Q: What does ML-r²SCAN give for Hf₁₂Zn₃Ru intermetallic (C2/m)?
A: The bare plasma frequency ωpl is 2.34 eV.

Q: What does ML-r²SCAN give for the barium aluminum oxide BaAl₄O₇ (C2/c)?
A: The κL (avg., isotopically pure, 300 K, r2SCAN-BTE) is 7.2 W/mK.

Q: What does ML-r²SCAN+rVV10, without spin-orbit coupling, over all directions give for the lithium silver fluoride LiAgF₄ (P6₃)?
A: The electron effective mass is 4.4 m0.

Q: What does ML-r²SCAN+rVV10 give for the (12-32) surface of Nb4Mn4V9Os3Ge4 (R3)?
A: The surface energy per unit area is 2.93 J/m2.

Task: estimate the ML-r²SCAN result for MgGeN₂ (magnesium germanium nitride) (P4̄m2) (remark: without LO-TO splitting).
Answer: highest phonon wavenumber at q = 0 (without LO–TO splitting) 731 cm⁻¹

Q: What does an ML model of the study of a defect (r²SCAN, against HSE06's band edges) give for an interstitial Mg atom (Mgᵢ) in ordered In₀.₅Al₀.₅N (Pmc2₁) (remark: further charges may be stable)?
A: The defect formation enthalpy at mid-gap EF under the growth conditions most favourable to the defect is 2.14 eV.

Q: What does ML-r²SCAN give for amorphous Y₀.₆₆Pd₀.₃₄ (remark: a learned potential made the glass)?
A: The dens. is 6.12 g/cm3.

Task: estimate the ML-r²SCAN result for a neutral vacancy on the C sublattice (V_C) in SrMg₃(CO₃)₄ (R32) (C-rich growth conditions).
Answer: defect formation energy 7.21 eV

Q: What does ML-r²SCAN give for a film of CaMn on amorphous HfO₂ (remark: a learned potential made the glass; this method failed a lab check)?
A: The metal gate effective work function is 3.24 eV.

Q: What does ML-r²SCAN give for the (210) surface plane of tantalum rhenium arsenide TaReAs (Pnma)?
A: The vacuum work function is 4.42 eV.

Task: estimate the ML-r²SCAN result for amorphous lanthanum silicon aluminum oxynitride (La₀.₄₆Si₀.₃₇Al₀.₁₇O₀.₉₃₂N₀.₅₀₂) (remark: a learned potential made the glass).
Answer: predicted energy gap including band tails 3.02 eV

Task: estimate the ML-HSE06 result for Ca₂AcLaIn₃Ga₃S₁₄ (P1̄).
Answer: high-frequency dielectric constant 5.56